Neural-network predictions for materials that may not exist:

[ML-r²SCAN] Al3 Rb1 Sb2 Si1 [Pnnm], temperature: 300: directionally averaged lattice thermal conductivity κl at 300 K for a monoisotopic composition (Peierls–Boltzmann equation, r2SCAN) = 3.00 W m-1 K-1
[ML-r²SCAN] Ca1 Hf1 N2 [P4/nmm], temp. 300 K: lattice thermal conductivity without isotope scattering = 9.2 W m-1 K-1
[ML-r²SCAN] Ga4 Ge3 O12 [Pca21]: directionally averaged lattice thermal conductivity κl at 300 K for a monoisotopic composition (Peierls–Boltzmann equation, r2SCAN) = 6.4 W m-1 K-1
[ML-r2SCAN+rVV10] Cr1 La3 S6 [Pnnm]: directionally averaged lattice thermal conductivity κl at 300 K for a monoisotopic composition (Peierls–Boltzmann equation, r2SCAN) = 2.64 W m-1 K-1